ML-r²SCAN gives RbLiSO4 (space group P6_3, no. 173) an electron effective mass of 0.6 m_e.